a-S0.88Si0.07Ge0.05 / ML-HSE06 (remark: a learned potential made the glass) / estimated band gap excluding tail states: 3.31 eV